Values estimated by a neural network for real and hypothetical materials (not first-principles results)

ML-r2SCAN+rVV10 run on cubic CoSbS in P213, No. 198 finished: mean lattice thermal conductivity with one isotope of each element at 300 K by the Boltzmann equation in r2SCAN = 18.0 W/(m K)
ML-r2SCAN+U run on hexagonal Sr2V3O8 in P63mc, No. 186, T = 300 K finished: isotopically pure lattice thermal conductivity = 2.18 W/(m K)
ML-r2SCAN+rVV10 run on trigonal Pt2NiS6 in P321, No. 150, T = 300 K finished: isotopically pure lattice thermal conductivity = 24.6 W/(m K)
ML-r2SCAN+U run on Hf7Mn3CuNi14O35 in P222, at 300 K finished: isotopically pure lattice thermal conductivity = 6.2 W/(m K)